Compound  Symmetry  Theory  Absorption of a small sphere in water (700 to 1350 nm) [μm²/μm³]
Ho$_{3}$Tl$_{5}$  Cmcm, orthorhombic  ML-DFT-r2SCAN  4.17
BaAg2In  R-3m  ML-DFT-r2SCAN  5.50
Y$_{2}$Cu$_{2}$Se  R-3m, rhombohedral  ML-DFT-r2SCAN  6.93
Y$_{3}$SbTe$_{2}$  C2/m, monoclinic  ML-r2SCAN+rVV10  23.6
Mg$_{4}$Pd$_{2}$Au  R-3m, rhombohedral  ML-DFT-r2SCAN  2.59
TiMnMgIr  F-43m, cubic  ML-DFT-r2SCAN  4.80
Sc$_{4}$RhAl$_{3}$  P4/mmm, tetragonal  ML-DFT-r2SCAN  4.03
Cu$_{22}$Ag$_{4}$Sn$_{3}$Au$_{3}$  P-6m2, hexagonal  ML-DFT-r2SCAN  2.32
Sc$_{2}$Pd$_{6}$Ga  R-3m, rhombohedral  ML-DFT-r2SCAN  5.15
Hf$_{2}$ScC$_{2}$  C2/m, monoclinic  ML-DFT-r2SCAN  7.34
TlMnVSe$_{3}$  Cmcm, orthorhombic  ML-DFT-r2SCAN  4.14
HfCuAg2Sn2Ge  I-4m2  ML-DFT-r2SCAN  3.87
La$_{2}$Ni$_{3}$ISb$_{4}$  P-4m2, tetragonal  ML-DFT-r2SCAN  6.56
CrCo$_{6}$P$_{4}$  P-6m2, hexagonal  ML-DFT-r2SCAN  3.91
Y5S2In2  I-43m  ML-DFT-r2SCAN  6.80
SrCu2Ru  Immm  ML-DFT-r2SCAN  5.08
SrNbTiPt$_{2}$  I-4m2, tetragonal  ML-DFT-r2SCAN  7.12
Ni$_{3}$Mg$_{2}$As  R-3m, rhombohedral  ML-DFT-r2SCAN  4.89
Y4Sn2AuZn  P-3  ML-DFT-r2SCAN  6.04
Ca$_{4}$AlY  C2/m, monoclinic  ML-DFT-r2SCAN  6.31
La2Pd4CuAu3  P-4m2  ML-DFT-r2SCAN  5.92
ZnInAl3  P2/m  ML-DFT-r2SCAN  1.01
La$_{3}$GaCu$_{5}$Si$_{6}$Pt$_{4}$  Amm2, orthorhombic  ML-DFT-r2SCAN  6.57
MgCoPt2  P4/mmm  ML-DFT-r2SCAN  4.52
Na$_{6}$V$_{2}$Sb$_{3}$Rh$_{2}$Se$_{11}$  Cmcm, orthorhombic  ML-r2SCAN+rVV10  3.43
LiAg2Sn  P63/mmc  ML-DFT-r2SCAN  8.40
MnCo$_{2}$NiGa$_{4}$  R-3m, rhombohedral  ML-DFT-r2SCAN  8.45
HfNi4Zn8  I4/mmm  ML-DFT-r2SCAN  5.31
Ti$_{3}$Nb$_{13}$Ga$_{2}$C$_{12}$  F-43m, cubic  ML-DFT-r2SCAN  4.43
PtAuAg$_{4}$  C2/m, monoclinic  ML-DFT-r2SCAN  4.15
GaIr2Si2  I4/mmm  ML-DFT-r2SCAN  7.01
Pt4Zn11Al  P-42m  ML-DFT-r2SCAN  4.38